Formula & Space group & Case & Functional & Remark & Result \\
\hline
MgS(100) deposited on RbTbSe$_2$(0001) & - & - & ML-r2SCAN+rVV10 & this method failed a lab check & work of separation 0.12 J/m² \\
CeRu2O6 & P-31m & (10-11) surface, from the bulk band edges & ML-DFT (r2SCAN) & - & ionization potential 5.47 eV \\
RbLuO$_2$(0001)/CaSnF$_6$(11$\bar{2}$0) stack & - & - & ML-r2SCAN+rVV10 with HSE06 band edges & - & valence offset (film less substrate) 6.56 eV \\
(TiO$_2$)$_{0.864}$(P$_2$O$_5$)$_{0.097}$(B$_2$O$_3$)$_{0.04}$ glass & - & - & ML-r2SCAN with HSE06's shift & a learned potential made the glass; this method failed a lab check & predicted Tauc gap 4.10 eV \\
BaFe$_6$Ge$_6$ & No. 191 & - & ML-DFT (r2SCAN) & - & plasma frequency 1.79 eV \\
AlAs$_{0.875}$P$_{0.125}$/In$_{0.1875}$Al$_{0.6875}$Ga$_{0.125}$As$_{0.375}$Sb$_{0.625}$, strained to GaAs (001) & - & - & ML-HSE06 with spin–orbit coupling & this method failed a lab check & electron barrier from the first layer into the second 0.06 eV \\
NaBa$_3$NbO$_6$ & No. 26 & - & ML-hybrid DFT (HSE06) & - & predicted band gap 4.59 eV \\
NdTbGaHoO$_6$ & No. 4 & - & ML-hybrid DFT (HSE06) & - & electronic permittivity 4.07 \\
SrSc2Te6S13 & Pnma & - & ML-r2SCAN+rVV10 & - & bulk modulus 29.4 GPa \\
BeLaAl3O7 & P21212 & - & ML-DFT (r2SCAN) & - & static dielectric constant 12.5 \\
W3Co3P & Fd-3m & - & ML-DFT (r2SCAN) & - & bulk modulus 300 GPa \\
Lu$_3$Ni$_3$Ge$_8$(010) slab & No. 71 & - & ML-RPBE & - & adsorption energy of CO by RPBE -0.96 eV \\